These calculated values have been blurred a little, so none is exact

approximate HSE06 run on ferroelectric orthorhombic HfO2, Sr–Al defect pair (Sr_Hf–Al_Hf) (remark: the host may rearrange around Al_Hf–Sr_Hf(0); the host may rearrange around Al_Hf–Sr_Hf(-1)) finished: (0/−) charge transition level below the CBM = 5.09 eV